ML-r²SCAN+U predicts that K2Ba6Mn2Ru2O17 [P63/mmc] has an estimated dE_g^dir/d ln V of 0.7 eV.
ML-DFT-r2SCAN gives KHfNbMoO8 [P4mm] an estimated dE_g^dir/d ln V of 0.1 eV.